Within ML-r2SCAN with HSE06 band edges, Mg on Ga's site in Ga2(CN2)3 in R-3c (remark: further charges may be stable) is found to have a transition level above valence band (0/-1) of 0.8 eV.